Estimates, from a fitted model

ML-estimated band gap [eV]
Ca₃Nb₂Se₉ 1.24
CsSm(SO₄)₂ 7.18
IrP3(CoO4)3 3.21
SrCeGe2Se6 1.66
Mo0.26W0.74S1.8Se0.2 1.94
Ba₅Ga₄Te₄S₇ 2.18
HgBrH₀.₁₅F₀.₈₅ 2.86
Rb₄MnI₆ (P4/mnc) 3.95